ML-r²SCAN with hybrid band edges gives the 1L molybdenum ditelluride–amorphous Sn0.5Sc0.5O1.5N0.17 interface (remark: a learned potential made the glass; this method failed a lab check) an electron barrier of 0.15 eV.
an ML model of the study of a defect (r²SCAN, against HSE06's band edges) predicts that V on Nb's site in Li8TaNb7O24 in R3 (remark: further charges may be stable) has a defect's formation energy in mid-gap, under the growth that favours it of 0.18 eV.
an ML model of the study of a defect (r²SCAN, against HSE06's band edges) predicts that a Co_i center in monoclinic ScSe2 in #12 (remark: further charges may be stable) has a defect's formation energy in mid-gap, under the growth that favours it of 1.08 eV.
ML-r²SCAN+rVV10 gives boron arsenide (110) with a tantalum arsenide (001) overlayer (remark: this method failed a lab check) a work of separation of 3.40 J/m².
ML-DFT-r2SCAN predicts that monoclinic CdIn4Se7(1 0 1) surface in #5 has an ionization energy of 6.01 eV.
ML-r²SCAN with HSE06 band edges gives strontium monogermanide on 6H-SiC(000-1) (remark: this method failed a lab check) an electron barrier of 2.28 eV.
ML-DFT-r2SCAN predicts that triclinic Be3GaHN4Si in #2 has a hole mass of 1.70 m_e.
ML-DFT-r2SCAN gives tetragonal AlSr2 in #129 a shear modulus of 13.2 GPa.